{"compound": "CsYH2As2O8", "space_group": "C2/c", "method": "ML-r2SCAN", "electron band mass [mₑ]": 0.5}
{"compound": "SrLaAgO2S", "space_group": "Cmcm", "method": "ML-r2SCAN+rVV10", "electron band mass [mₑ]": 0.5}
{"compound": "SrYCuTeS2", "space_group": "Cmcm", "method": "ML-r2SCAN+rVV10", "electron band mass [mₑ]": 0.7}
{"compound": "ScAl7In17Ga14N39", "space_group": "P1", "method": "ML-r2SCAN", "electron band mass [mₑ]": 0.18}
{"compound": "MgCuAs", "space_group": "Pnma", "method": "ML-r2SCAN", "electron band mass [mₑ]": 0.26}
{"compound": "PbBi2Te2Se2", "space_group": "R-3m", "method": "ML-r2SCAN+rVV10", "electron band mass [mₑ]": 0.15}
{"compound": "NiScAlS4", "space_group": "Pnma", "method": "ML-r2SCAN+rVV10", "electron band mass [mₑ]": 1.9}
{"compound": "SrTiO2(TeO3)", "space_group": "P21/c", "method": "ML-r2SCAN", "electron band mass [mₑ]": 3}
{"compound": "FrAgPoCl6", "space_group": "P312", "method": "ML-r2SCAN+rVV10", "electron band mass [mₑ]": 1.6}
{"compound": "Ca2InF8", "space_group": "C2/m", "method": "ML-r2SCAN", "electron band mass [mₑ]": 13}
{"compound": "GaSbTe", "space_group": "Pca21", "method": "ML-r2SCAN+rVV10", "electron band mass [mₑ]": 0.3}
{"compound": "Cs3BeBr5", "space_group": "Imma", "method": "ML-r2SCAN+rVV10", "electron band mass [mₑ]": 0.4}